Estimates for ideal, clean interfaces

Compound; Functional; Remark; Result
Pnma Ca3AsN(100) on Fm-3m PbTe(110); estimated r²SCAN+rVV10; -; work of separation per unit area 0.9 J/m2
Ba(110) on Re-ended ReB2(0001) (rhenium diboride structure); estimated r²SCAN+rVV10; this method has passed no lab check, and failed one on pairs that react; interface separation energy 2.1 J/m2
olivine-type beryllium aluminate (100) on cubic gallium phosphide (100); estimated r²SCAN+rVV10; -; work of separation per unit area 1.9 J/m2
cubic MgPd(111) on cubic gallium phosphide (111)A; estimated r²SCAN+rVV10; this method failed a lab check: work of separation; work of separation per unit area 2.3 J/m2
tetragonal tantalum arsenide (001) on rock-salt mercury polonide (110); estimated r²SCAN+rVV10; -; work of separation per unit area 2.4 J/m2
Cmcm Pd3S(001) on I4/mmm NbPd3(101); estimated r²SCAN+rVV10; -; work of separation per unit area 4.6 J/m2
MAX-phase Ti2AlN(0001) on orthorhombic diniobium carbide (100); estimated r²SCAN+rVV10; -; work of separation per unit area 3.6 J/m2
perovskite NdRhO3(001) on orthorhombic strontium hafnate (001); estimated r²SCAN+rVV10; -; work of separation per unit area 3.2 J/m2